Output of a DFT surrogate for known or invented materials (not calculations):

ML-RPBE predicts that the (111) surface of RhBi2 (space group Pnma) has a RPBE adsorption energy of S of -0.40 eV.
ML-DFT-r2SCAN gives the (102) surface of Co4B2H (space group I-42m) an energy of hydrogen adsorption with the regularized-restored SCAN (r²SCAN) functional of -0.54 eV.
ML-DFT-r2SCAN predicts that a (100)-oriented surface of Cr₄In₃ (space group Pnma, no. 62) has an energy of fluorine adsorption with the regularized-restored SCAN (r²SCAN) functional of -1.46 eV.
ML-RPBE gives a (112)-oriented surface of Cu₆Zn₂Si (space group C2/m, no. 12) an E_ads of CH₃ (RPBE) of 1.05 eV.
an ML model of the study of adsorption in HSE06+D4 (starting from r2SCAN's structures) predicts that the (110) surface of RhPdGe2 (space group Pmc21) has an adsorption energy of hydrogen from HSE06 with the D4 dispersion correction of -0.33 eV.
an ML model of the study of adsorption in HSE06 (starting from r2SCAN+rVV10's structures) gives a (0001)-oriented surface of SbAuS₂ (space group P3₁21, no. 152) an E_ads(S) from HSE06 of 0.73 eV.
ML-RPBE gives a (101̄0)-oriented surface of Ba₂MgIn₉Ir₁₂ (space group P3̄m1, no. 164) an E_ads of OH (RPBE) of -0.43 eV.
ML-DFT-r2SCAN gives the (112) surface of SrUSiO6 (space group P42/m) an energy of hydrogen adsorption with the regularized-restored SCAN (r²SCAN) functional of -0.47 eV.
ML-DFT-r2SCAN gives the (001) surface of Zr2Cu7Au (space group C2/m) an energy of hydrogen adsorption with the regularized-restored SCAN (r²SCAN) functional of -0.54 eV.
an ML model of the study of adsorption in HSE06+D4 (starting from r2SCAN's structures) gives the (102) surface of Ni2ZnAl (space group P4/mmm) a CO adsorption energy (HSE06+D4) of -1.75 eV.
ML-RPBE predicts that the (100) surface of Sb5S8 (space group F-43m) has a RPBE adsorption energy of H of -0.30 eV.
an ML model of the study of adsorption in HSE06+D4 (starting from r2SCAN's structures) gives the (110) surface of Sr3Ag8Zn3 (space group C2/m) an adsorption energy of hydrogen from HSE06 with the D4 dispersion correction of -0.26 eV.